A fitted model's guesses for real and hypothetical materials

ML-HSE run on Ba(BF4)2 (space group C2/m) finished: predicted band gap = 10.4 eV
ML-HSEsol run on Ag1 In1 Se2 (space group I-42d) finished: predicted band gap = 1.0 eV
ML-DD-r2SCANH with spin-orbit coupling run on As1 Be1 In1 Te1 (space group R3m) finished: predicted band gap = 1.5 eV
ML-HSE run on B3 Nb5 (space group I4/mcm) finished: predicted band gap = 0.0 eV
ML-HSE run on Pu1 Te2 Tl1 (space group R-3m) finished: predicted band gap = 1.2 eV
ML-HSE run on Rb3NaCa2Ag3F10 (space group P-3m1) finished: predicted band gap = 0.0 eV
ML-HSE run on Cu3 Hf4 Na2 Pu4 S16 (space group P2_1/m) finished: predicted band gap = 0.0 eV
ML-HSEsol run on LaLuN2 (space group Pna21) finished: predicted band gap = 2.4 eV
ML-HSE run on Ca4 S3 (space group I-43d) finished: predicted band gap = 0.0 eV
ML-HSE run on Br6 Mg2 Mn1 (space group P-31m) finished: predicted band gap = 4.9 eV
ML-GW (G₀W₀@r2SCAN) run on Mg3Ga4Fe2O12 (space group P21/c) finished: predicted band gap = 3.6 eV
ML-HSE run on As1 Cu3 O4 (space group I-42m) finished: predicted band gap = 0.1 eV
ML-HSE run on Ge1 Pt3 Se4 (space group C2) finished: predicted band gap = 0.6 eV
ML-HSE run on F7 K3 Ru1 (space group Cm) finished: predicted band gap = 2.6 eV
ML-HSE run on Br6 Na1 Nb1 (space group P3_2) finished: predicted band gap = 2.5 eV
ML-HSE run on Br1 H1 O1 Sn1 (space group P2_12_12_1) finished: predicted band gap = 3.5 eV
ML-GW (G₀W₀@r2SCAN) run on Lu6 S33 Ti4 Zr8 (space group P4_2mc) finished: predicted band gap = 1.7 eV
ML-HSE run on Cu4Zn4Bi4SeS3 (space group R3m) finished: predicted band gap = 0.0 eV
ML-HSE run on Bi1 Ca2 Na3 O6 (space group Fddd) finished: predicted band gap = 3.3 eV
ML-HSE run on H16 N10 O1 S2 Sn10 (space group P-1) finished: predicted band gap = 2.2 eV
ML-HSE run on Ag1 O7 V3 (space group Pnma) finished: predicted band gap = 2.1 eV
ML-HSE run on Ba2 I1 O2 S1 Sb1 (space group P2_1/m) finished: predicted band gap = 3.6 eV
ML-HSE run on As2 Mg5 Sc5 Se8 Y2 (space group C2/m) finished: predicted band gap = 0.0 eV
ML-HSE run on KSr4Cu2Si2Cl3 (space group R-3m) finished: predicted band gap = 0.0 eV
ML-HSE run on Ba2 In2 Se5 (space group Pbca) finished: predicted band gap = 2.3 eV
ML-HSE run on Mg1 O3 W1 (space group Pnma) finished: predicted band gap = 1.1 eV
ML-HSE run on Al1 In1 O18 Si5 Sr3 Zn2 (space group P2_1/m) finished: predicted band gap = 5.6 eV
ML-GW (G₀W₀@HSE06) run on Ce2 O1 Pb1 S7 Si2 (space group Pm) finished: predicted band gap = 3.3 eV
ML-HSE run on C3 La2 N6 (space group R-3c) finished: predicted band gap = 5.0 eV
ML-HSE run on Ba4 Li1 Mo2 N7 (space group Pccn) finished: predicted band gap = 2.8 eV
ML-HSE run on CuAuF4 (space group I4/mcm) finished: predicted band gap = 0.9 eV
ML-HSE run on Mo3 S2 Sc5 (space group I4/mmm) finished: predicted band gap = 0.0 eV